Learned estimates of DFT results for real and hypothetical materials (not simulated directly).

Fe-Ni-Zn compound Fe3Ni6Zn (No. 11), (1 0 -1) surface plane
functional: ML-r²SCAN
E_surf: 2.32 J/m2